Machine-learning estimates, not calculations

At the surrogate HSE06 level, Te on As's site next to interstitial O in zinc-blende GaAs (F-43m) shows an association energy for (Te_As-O_i)⁺ from Te_As⁺ + O_i⁰ (positive means attraction) of 0.05 eV.

At the surrogate HSE06 level, an Al_La-Ca_La pair in hexagonal La2O3 (#164) shows an association energy for neutral defects (positive means attraction) of 0.32 eV.

At the ML-HSE06 level, As on O's site next to Fe on Zn's site in InGaZnO4 (P2/m) (an ordered alloy) shows an association energy for neutral defects (positive means attraction) of 0.95 eV.

According to surrogate HSE06, Li on Si's site next to Si on C's site in 4H-SiC (P63mc) has an association energy for Fermi energy at the valence band edge (positive means attraction) of 3.84 eV.

According to ML-HSE06, a C_O-P_O pair in theta-Al2O3 (#12) has an association energy for (C_O-P_O)³⁺ from C_O²⁺ + P_O⁺ (positive means attraction) of 2.9 eV.

At the ML-HSE06 level, a Se_O-Fe_i pair in m-HfO2 shows an association energy for neutral defects (positive means attraction) of 0.45 eV.

According to ML-predicted HSE06, Ga on O's site next to Sb on Cu's site in Cu2O (Pn-3m) has an association energy for (Ga_O-Sb_Cu)⁺ from Ga_O⁻ + Sb_Cu²⁺ (positive means attraction) of 2.16 eV.

At the surrogate HSE06 level, an Ag_Si-Ga_Si pair in Si-I shows an association energy for (Ag_Si-Ga_Si)⁰ from Ag_Si⁺ + Ga_Si⁻ (positive means attraction) of 1.16 eV.

At the estimated HSE06 level, a N_B-P_B pair in h-BN shows an association energy for Fermi energy at the valence band edge (positive means attraction) of -1.57 eV.

According to ML-predicted HSE06, Ag on Sn's site next to Mg on Sn's site in rutile SnO2 (P42/mnm) has an association energy for (Ag_Sn-Mg_Sn)⁰ from Ag_Sn⁰ + Mg_Sn⁰ (positive means attraction) of 1.42 eV.

According to ML-predicted HSE06, a La_Mo-Ni_i pair in molybdenite (MoS2) (#194) has an association energy for (La_Mo-Ni_i)⁻ from La_Mo⁻ + Ni_i⁰ (positive means attraction) of 0.23 eV.

At the ML-predicted HSE06 level, K on In's site next to Mn on In's site in zinc-blende InP (F-43m) shows an association energy for neutral defects (positive means attraction) of 0.68 eV.

According to surrogate HSE06, a S_O-Sb_In pair in bixbyite In2O3 has an association energy for Fermi level at the host's own trapped hole's level (positive means attraction) of -2.95 eV.

At the ML-estimated HSE06 level, an As_Zn-Cu_Zn pair in zincite (ZnO) shows an association energy for (As_Zn-Cu_Zn)²⁺ from As_Zn²⁺ + Cu_Zn⁰ (positive means attraction) of 0.36 eV.

According to ML-predicted HSE06, a Lu_Si-Sn_Si pair in α-quartz SiO2 has an association energy for neutral defects (positive means attraction) of 0.21 eV.

At the ML-HSE06 level, Re on Ge's site next to interstitial O in diamond-cubic Ge (Fd-3m) shows an association energy for (Re_Ge-O_i)²⁺ from Re_Ge²⁺ + O_i⁰ (positive means attraction) of 0.33 eV.

At the estimated HSE06 level, a S_O-Sc_Ga pair in β-Ga2O3 (#12) shows an association energy for neutral defects (positive means attraction) of -0.31 eV.

At the ML-predicted HSE06 level, Zn on Hf's site next to interstitial Mn in HfZrO4 (Pc) (an ordered alloy) shows an association energy for Fermi energy at the conduction band edge (positive means attraction) of 0.1 eV.

At the surrogate HSE06 level, I on O's site next to interstitial F in ZrSiO4 (I41/amd) shows an association energy for neutral defects (positive means attraction) of 5.31 eV.

According to ML-estimated HSE06, a Hf_Ce-Li_Ce pair in ceria (CeO2) has an association energy for (Hf_Ce-Li_Ce)⁺ from Hf_Ce⁰ + Li_Ce⁺ (positive means attraction) of 0.56 eV.

According to ML-predicted HSE06, a Re_Si-Y_Hf pair in zircon-type HfSiO4 has an association energy for (Re_Si-Y_Hf)⁴⁻ from Re_Si³⁻ + Y_Hf⁻ (positive means attraction) of -0.77 eV.

At the ML-estimated HSE06 level, a C_N-Li_i pair in wurtzite AlN (#186) shows an association energy for (C_N-Li_i)⁴⁺ from C_N³⁺ + Li_i⁺ (positive means attraction) of -0.55 eV.

According to surrogate HSE06, La on Ti's site next to a vacancy of O in rutile TiO2 (P42/mnm) has an association energy for neutral defects (positive means attraction) of 3 eV.

At the surrogate HSE06 level, a F_N-Nb_Ga pair in wurtzite GaN shows an association energy for (F_N-Nb_Ga)⁰ from F_N⁰ + Nb_Ga⁰ (positive means attraction) of 0.91 eV.